GeSi3O8 (#154), Cl dopant on an O site | ML-r2SCAN with HSE06 band edges (remark: further charges may be stable) | transition level ε(0/−) measured from the VBM: 4.6 eV
HfO2 (hafnium(IV) oxide) (#14), N dopant on an O site | ML-PBE0 (remark: further charges may be stable) | transition level ε(0/−) measured from the VBM: 2.5 eV
BaMg5Bi4 (#164), K dopant on a Ba site | ML-HSE06 (remark: further charges may be stable) | transition level ε(0/−) measured from the VBM: 0.0 eV
Ge4TeSeS6 (#2), Al dopant on a Ge site | ML-r2SCAN+rVV10 with HSE06 band edges (remark: further charges may be stable) | transition level ε(0/−) measured from the VBM: 0.7 eV